Estimates, from a fitted model

Columns: ML-estimated room-temperature thermal conductivity [W/m·K]; ML-estimated formation enthalpy [eV/atom]
NaLu(MoO4)2: 2.81, -2.51
Ni0.76Fe0.24Al2O4: 6.5, -2.87
Y0.04Ga0.96N: 34.9, -0.74
Li0.55InAg0.45Se2: 1.29, -0.73
BeAl1.99Cr0.01O4 (space group No. 62): 30.3, -3.43
BaPdO3: 3.78, -1.72
K2Ge2O3: 2.40, -1.66
MoSe1.6O0.4: 17.1, -0.93
As0.96V0.04F5: 1.75, -2.18
Cr0.9Re0.1O2: 8.7, -2.11
Ba4Zr3O10 (space group No. 69): 2.56, -3.59
KLi2I3: 0.84, -1.51
GeZnAs0.41P1.59: 11.8, -0.27
PrFe4Bi12: 2.11, -0.05
RhAgS2: 2.94, -0.40
Zr0.79CoSbMo0.21: 7.1, -0.62
TeMgBi: 1.46, -0.55
CuCa1.1Sn0.9S4: 1.12, -1.04
Li4SiS4: 2.84, -1.38
FeTi0.05Cr1.95Se4: 2.23, -0.61
Sr4ErB3O10: 1.56, -3.25
RbSbBrCl5: 0.71, -1.23
Cd0.39Mn0.61Te: 1.61, -0.48
HfYSn (space group No. 216): 10.3, -0.63
Ca3Zn7SnSb8: 1.54, -0.43
CaCuAsF: 3.95, -1.89
BaZn9Cd2P8: 1.74, -0.44
KSrF3: 3.16, -3.69
ZnY2Se4: 2.14, -1.76
Mn3Sn2Te6 (space group P-31c): 1.15, -0.39
La2.25Sm0.75FeGaS7: 1.10, -1.85
Na2YLuF8: 3.42, -4.00